Estimates, from a fitted model

For each compound: ML-estimated stiffness coefficient C44 [GPa]; ML-estimated Debye temperature θ_D [K]; ML-estimated formation enthalpy [eV/at.]
cubic Y$_{0.95}$Tm$_{0.05}$Ag (Pm$\bar{3}$m), 34.9 241 -0.28
PtSi$_{2}$, 64 361 -0.44
TaSn, 69 264 -0.14
Rb$_{0.4}$Cs$_{0.6}$F, 8.1 190 -2.9
cubic TiC$_{0.8645}$N$_{0.0455}$ (Fm$\bar{3}$m), 182 916 -1.0
AlCdCu2, 74 287 -0.11
NiPt3, 108 284 -0.05
La$_{7}$W$_{3}$, 19.4 158 0.09
MoC, 246 756 -0.19
Al$_{0.76}$Co$_{0.04}$Ni$_{6.32}$W$_{0.88}$, 132 415 -0.19
Fe2.925Ca0.0794Sr0.0016Mg0.069Al1.9Ge3H12, 31.0 457 -0.09
Rb$_{2}$BaCa$_{2}$TiF$_{12}$, 19.6 305 -3.8
hexagonal Cd$_{0.81}$Ag$_{0.19}$ (P6$_{3}$/mmc), 17.2 179 -0.03
Cu$_{7}$Ge, 66 339 -0.03
GeFe2Be9, 99 766 -0.17
Zr3Sb4, 52 281 -0.8